Estimates, from a fitted model

Columns: ML-estimated enthalpy of formation [eV/atom]; ML-estimated bulk modulus [GPa]; ML-estimated highest phonon frequency [wavenumbers]; ML-estimated total thermal conductivity [W/mK]; ML-estimated average volume per atom [Å³ per atom]
cobalt monochloride = -0.71 30.2 294 3.85 18.7
KH$_{2}$NO$_{3}$ (P2$_{1}$/c) = -0.9 17.3 2576 1.23 12.9
Ti$_{5}$Au = -0.19 129 295 14.6 17.0
Al2GeO5 (Pnma) = -2.9 154 1003 9.2 10.9
terbium(III) telluride = -1.6 54 161 1.06 31
Pb$_{3}$Pt$_{2}$ = -0.26 91 141 19.8 23
Al$_{4}$Bi$_{3}$Cl$_{21}$ = -1.4 12.0 474 0.64 29
Ag$_{2}$S$_{4}$Se = -0.04 22.0 447 0.493 22
YbEuOF$_{4}$ = -4.0 98 602 2.47 13.2
LiPrF$_{4}$ = -4.0 78 451 3.71 12.6
Cl$_{3}$Eu$_{2}$Ho$_{3}$O$_{15}$Ta$_{4}$ = -3.4 110 823 2.45 14.6
SiClN = -1.4 35.6 1026 11.6 17.7
SbAu$_{2}$ = -0.02 105 151 25.5 20
HfMg = -0.01 66 232 28.8 22
NaBrO2F2 = -1.1 21.6 771 1.05 15.4
Er2O2Te (P-3m1) = -3.2 94 480 4.07 18.7
Ti$_{3}$Br$_{4}$O$_{16}$ = -1.0 33.6 923 1.64 14.4
Ta$_{6}$CaS$_{8}$ = -1.2 122 409 2.70 18.7
SbOs = 0.07 164 218 15.4 18.5
Rb$_{2}$NaLuCl$_{6}$ = -2.4 21.9 285 0.99 29
Ag$_{3}$Ga (P6$_{3}$/mmc) = -0.05 96 170 93 16.6
Cu$_{4}$N = 0.20 121 605 3.35 12.8
Rh2Se4O11 = -0.9 34.6 865 3.75 13.8
GeH2 = 0.15 10.3 2255 7.9 14.3
Y$_{2}$Ir$_{2}$S$_{7}$ = -1.3 106 391 5.1 18.9
BiFe$_{2}$ = 0.19 87 231 6.8 16.6
Ga$_{0.11}$Fe$_{2.89}$O$_{4}$ = -1.7 183 644 6.6 10.3
SeF6 = -1.6 6.9 836 1.47 14.8
SiCu2 = -0.06 134 339 71 12.8
InFeSe3 (Pnma) = -0.50 36.8 263 1.76 24
Eu1.2Sr0.8MgIrO6 (P21/c) = -2.5 160 721 3.14 12.2
V$_{7}$S$_{8}$ = -1.2 109 378 5.5 14.6